crystal & symmetry & case & functional & remark & result \\
\hline
Al$_5$CrHf$_6$ & Cmmm, #65 & - & ML-r2SCAN & - & stiffness coefficient c$_{44}$ 95 GPa \\
ClNdO$_3$S & Pnma, #62 & - & ML-r2SCAN & - & splitting of the top two valence bands 0.00 eV \\
junction between GaAs and ZnMgSe (Zn fraction 0.875), pseudomorphic on InP(001) & - & - & ML-HSE06+SOC & - & predicted energy gap of the second layer 2.1 eV \\
CoMn$_4$O$_8$Ta & Cmmm, #65 & - & ML-r2SCAN+U & - & effective mass of the hole polaron 3.6 m_e \\
K4PuO5 & I4 & - & ML-r2SCAN shifted to the HSE06 gap & - & ordinary index n$_o$ at 589 nm (E ⊥ c) 1.8 \\
Au$_3$Ga$_6$LiSc$_6$ & Pm, #6 & - & ML-r2SCAN & - & sound velocity v$_T$ (shear mode) 2.7 km s⁻¹ \\
K$_2$MoPdS$_4$ & Fddd, #70 & - & ML-r2SCAN+rVV10 & - & SOC-corrected cohesive energy 4.1 eV atom⁻¹ \\
La$_6$H$_{31}$C$_{22}$NO$_5$ & P2$_1$2$_1$2$_1$, #19 & - & ML-r2SCAN+rVV10 shifted to the HSE06 gap & - & predicted energy difference ΔE (absorption onset minus band gap) 0.10 eV \\
Al$_3$La$_8$Pt$_{12}$ScZn$_{16}$ & P4/mmm, #123 & - & ML-r2SCAN & - & ν 0.37 \\
Fe$_8$In$_7$Sn$_4$Ta$_{14}$ & P4/mmm, #123 & - & ML-r2SCAN & - & interband contribution to ε$_2$ at 0.5 eV 58 \\
F$_9$Fr$_4$I$_3$Mg$_4$ & Pnma, #62 & - & ML-r2SCAN+rVV10 & - & ΔE to next CB 0.5 eV \\
AuSn (10$\bar{1}$1)/ZnF$_2$ (101) interface & - & - & ML-r2SCAN+rVV10 & - & closest atomic contact across the interface 2.3 Å \\
ClInO$_{13}$P$_3$Pr$_3$ & Pnma, #62 & point defect In$_{i}$, under the most favorable growth conditions for the defect & ML-r2SCAN+rVV10 with HSE06 band edges & further charges may be stable & ΔE$_f$(q = 0) with the Fermi energy at the VBM 4.8 eV \\
As$_3$SbSe$_6$ & P2$_1$, #4 & - & ML-r2SCAN+rVV10 and r2SCAN & - & conduction-band polaron binding energy 14 meV \\
Ge$_2$N$_2$Sn & Cmc2$_1$, #36 & - & ML-r2SCAN & - & hole-polaron binding energy E$_b$ 39 meV \\
As$_2$MgO$_4$ & P4$_2$/mbc, #135 & - & ML-DD-r2SCANH with spin-orbit coupling & - & smallest vertical gap relative to the band gap E$_g$, both from DD-r2SCANH 0.03 eV \\